Machine-learning estimates, not calculations

interface between Ru(0001) and SrMoO$_4$(112) | ML-estimated r2SCAN+rVV10 (remark: this method failed a lab check: a work of adhesion's change between two substrates) | work of separation W$_{sep}$ 1 J/m^2
Pm$\bar{3}$m ErMg(110)/I4/mcm CuAl$_2$(101) | ML-estimated r2SCAN+rVV10 | work of separation W$_{sep}$ 2.5 J/m^2
P$\bar{3}$m1 TiSe$_2$(0001)/P6/mmm TaB$_2$(0001) | ML-estimated r2SCAN+rVV10 | work of separation W$_{sep}$ 2.1 J/m^2
I4/mcm TiSb$_2$(110)/Fm$\bar{3}$m LaS(100) | ML-estimated r2SCAN+rVV10 | work of separation W$_{sep}$ 1.4 J/m^2
I-42d CuGaS2(101) on P63/mmc MoS2(0001) | ML-estimated r2SCAN+rVV10 | work of separation W$_{sep}$ 0.3 J/m^2
P-6m2 TaN(10-10) on Pm-3m HoHg(110) | ML-estimated r2SCAN+rVV10 | work of separation W$_{sep}$ 2.4 J/m^2
C2/c NdB3O6(10-1) on Pna21 BiInO3(110) | ML-estimated r2SCAN+rVV10 | work of separation W$_{sep}$ 1.1 J/m^2
Fd$\bar{3}$m NdMg$_2$(110)/Fm$\bar{3}$m CoO(100) | ML-estimated r2SCAN+rVV10 (remark: this method failed a lab check: work of separation) | work of separation W$_{sep}$ 1.7 J/m^2
Pm$\bar{3}$m SrTl(110)/Cmcm Hf$_3$AlN(021) | ML-estimated r2SCAN+rVV10 | work of separation W$_{sep}$ 2 J/m^2
Pm$\bar{3}$m ZrIr$_3$(100)/F$\bar{4}$3m AlAs(110) | ML-estimated r2SCAN+rVV10 (remark: this method failed a lab check: work of separation) | work of separation W$_{sep}$ 3.6 J/m^2
P4$_2$/nmc ZrO$_2$(100)/R$\bar{3}$m Bi$_2$Se$_3$(0001) | ML-estimated r2SCAN+rVV10 | work of separation W$_{sep}$ 0.5 J/m^2
Pm-3m LuMg(111) on F-43m YNiSb(100) | ML-estimated r2SCAN+rVV10 (remark: this method failed a lab check: work of separation) | work of separation W$_{sep}$ 2.4 J/m^2
F$\bar{4}$3m InP(110)/Pa$\bar{3}$ PtAs$_2$(110) | ML-estimated r2SCAN+rVV10 | work of separation W$_{sep}$ 1.5 J/m^2
Pm$\bar{3}$m TbMg(100)/P$\bar{3}$m1 AgScSe$_2$(10$\bar{1}$4) | ML-estimated r2SCAN+rVV10 (remark: this method failed a lab check: work of separation) | work of separation W$_{sep}$ 2.2 J/m^2
Fddd TiSi2(001) on P63/mmc Hf(10-11) | ML-estimated r2SCAN+rVV10 | work of separation W$_{sep}$ 4 J/m^2
interface between NiAl(110) and C-ended W$_2$C(110) | ML-estimated r2SCAN+rVV10 (remark: this method has passed no lab check, and failed one on pairs that react) | work of separation W$_{sep}$ 2.6 J/m^2
I$\bar{4}$2m Cu$_2$CdGeSe$_4$(103)/Fd$\bar{3}$m Ge(110) | ML-estimated r2SCAN+rVV10 | work of separation W$_{sep}$ 1.2 J/m^2
R$\bar{3}$c AlF$_3$(0001)/R$\bar{3}$c NaNO$_3$(0001) | ML-estimated r2SCAN+rVV10 | work of separation W$_{sep}$ 0.7 J/m^2
Pnma TiB(001)/Ima2 Ba$_2$In$_2$O$_5$(100) | ML-estimated r2SCAN+rVV10 (remark: this method failed a lab check: work of separation) | work of separation W$_{sep}$ 5.3 J/m^2
Fm$\bar{3}$m CaF$_2$(111)/Pnna BiTaO$_4$(110) | ML-estimated r2SCAN+rVV10 | work of separation W$_{sep}$ 0.7 J/m^2
P63/mmc Ti(0001) on I-42d ZnGeP2(100) | ML-estimated r2SCAN+rVV10 (remark: this method failed a lab check: work of separation) | work of separation W$_{sep}$ 3.6 J/m^2
P4/nmm ZrSiS(001) on P63/mcm Ti5Si3(10-10) | ML-estimated r2SCAN+rVV10 | work of separation W$_{sep}$ 2.7 J/m^2
Fm$\bar{3}$m Pt(111)/P4$_2$/m La$_2$Pd$_2$O$_5$(110) | ML-estimated r2SCAN+rVV10 (remark: this method failed a lab check: work of separation) | work of separation W$_{sep}$ 2 J/m^2
Pm$\bar{3}$m SrZrO$_3$(110)/F$\bar{4}$3m InAs(110) | ML-estimated r2SCAN+rVV10 | work of separation W$_{sep}$ 1.2 J/m^2
I4/mmm In(110)/I4$_1$22 CdAs$_2$(110) | ML-estimated r2SCAN+rVV10 (remark: this method failed a lab check: work of separation) | work of separation W$_{sep}$ 0.9 J/m^2
interface between RuAl(110) and TaC(110) | ML-estimated r2SCAN+rVV10 (remark: this method has passed no lab check, and failed one on pairs that react) | work of separation W$_{sep}$ 4.5 J/m^2
P21/m Ta2Se3(10-1) on Cc Cu2GeSe3(010) | ML-estimated r2SCAN+rVV10 (remark: this method failed a lab check: work of separation) | work of separation W$_{sep}$ 0.4 J/m^2
P21/c LaTaO4(100) on R-3m RbLaO2(10-14) | ML-estimated r2SCAN+rVV10 | work of separation W$_{sep}$ 1.1 J/m^2
P6$_3$/mmc Cr$_2$AlC(0001)/Pnma Ni$_2$Si(001) | ML-estimated r2SCAN+rVV10 | work of separation W$_{sep}$ 4.9 J/m^2
R$\bar{3}$m As(0001)/P6$_3$/mcm Hf$_5$Ge$_3$(0001) | ML-estimated r2SCAN+rVV10 | work of separation W$_{sep}$ 2.6 J/m^2
Pm$\bar{3}$m Fe$_4$N(111)/P4$_2$/mnm IrO$_2$(101) | ML-estimated r2SCAN+rVV10 | work of separation W$_{sep}$ 4.8 J/m^2
Pm$\bar{3}$m MgAg(100)/I4/mcm Ta$_2$Si(101) | ML-estimated r2SCAN+rVV10 | work of separation W$_{sep}$ 2.6 J/m^2